Surrogate-model predictions

surrogate r2SCAN+rVV10 gives a film of cubic MgAg(111) on L12 CuAu3(100) an interface separation energy of 2.86 J m⁻².

surrogate r2SCAN+rVV10 predicts that Fm-3m Au(110) on P213 PdGa(100) has an interface separation energy of 2.36 J m⁻².

surrogate r2SCAN+rVV10 gives a film of A15 Nb3Au(110) on orthorhombic GeSe(001) (remark: this method failed a lab check: work of separation) an interface separation energy of 3.09 J m⁻².

surrogate r2SCAN+rVV10 gives Pmn21 Ag3PS4(010) on P4/nmm AcOBr(001) an interface separation energy of 0.24 J m⁻².

surrogate r2SCAN+rVV10 predicts that a film of hexagonal ZnO(10-10) on orthorhombic OsAs2(010) has an interface separation energy of 1.27 J m⁻².

surrogate r2SCAN+rVV10 predicts that Na(110) on HfC(001) (rock salt structure) (remark: this method has passed no lab check, and failed one on pairs that react) has a work of interfacial separation per unit area of 1.07 J m⁻².

surrogate r2SCAN+rVV10 gives Pa-3 RuTe2(100) on Pnma YF3(010) an interface separation energy of 0.25 J m⁻².

surrogate r2SCAN+rVV10 predicts that a film of orthorhombic CuSbS2(001) on orthorhombic Sr3Sn2O7(100) has an interface separation energy of 0.6 J m⁻².

surrogate r2SCAN+rVV10 gives a film of rhombohedral MoB2(01-12) on monoclinic Pt3Si(11-1) an interface separation energy of 3.62 J m⁻².

surrogate r2SCAN+rVV10 predicts that a film of cubic Ca(100) on β-Ba2TiO4(001) (remark: this method failed a lab check: work of separation) has an interface separation energy of 0.87 J m⁻².

surrogate r2SCAN+rVV10 predicts that a film of orthorhombic BaSiN2(010) on CaFe2O4-type SrIn2O4(001) has an interface separation energy of 0.78 J m⁻².

surrogate r2SCAN+rVV10 gives a film of TiSi2(111) [Fddd] on β-ZrMo2O8(20-1) (remark: this method failed a lab check: work of separation) an interface separation energy of 0.9 J m⁻².

surrogate r2SCAN+rVV10 predicts that a film of monoclinic InTaO4(010) on hexagonal Na3Sb(10-10) has an interface separation energy of 1.02 J m⁻².

surrogate r2SCAN+rVV10 gives a film of M'-GdTaO4(001) on cubic GaAs(110) an interface separation energy of 0.66 J m⁻².

surrogate r2SCAN+rVV10 gives a film of orthorhombic Nb3B4(001) on tetragonal TiAlN2(001) [rock salt (100)] an interface separation energy of 2.96 J m⁻².

surrogate r2SCAN+rVV10 gives a film of hexagonal Hf(0001) on cubic BaTe(100) (remark: this method failed a lab check: work of separation) an interface separation energy of 1.1 J m⁻².

surrogate r2SCAN+rVV10 gives Fm-3m Na2O(111) on I4/mcm TlInSe2(110) an interface separation energy of 0.45 J m⁻².

surrogate r2SCAN+rVV10 gives Fm-3m Rh(100) on Fm-3m BaTe(100) (remark: this method failed a lab check: work of separation) an interface separation energy of 1.72 J m⁻².

surrogate r2SCAN+rVV10 gives a film of marcasite-type CuSe2(001) on α-V2C(010) an interface separation energy of 3.02 J m⁻².

surrogate r2SCAN+rVV10 gives a film of cubic NiMnSb(100) on rhombohedral MoB2(10-11) an interface separation energy of 3.74 J m⁻².

surrogate r2SCAN+rVV10 predicts that Pd(001) on Ta-ended Ta2N(0001) (ε-Fe2N structure) (remark: this method has passed no lab check, and failed one on pairs that react) has a work of interfacial separation per unit area of 5.96 J m⁻².

surrogate r2SCAN+rVV10 gives a film of rock-salt ThP(100) on CsCl-type NdCd(100) an interface separation energy of 1.75 J m⁻².

surrogate r2SCAN+rVV10 gives a film of TiN(001) on Y-terminated YB2(11−21) (remark: this method has passed no lab check, and failed one on pairs that react) a work of interfacial separation per unit area of 1.24 J m⁻².

surrogate r2SCAN+rVV10 predicts that a film of cubic HoTl(110) on tetragonal Mo2B(211) has an interface separation energy of 3.06 J m⁻².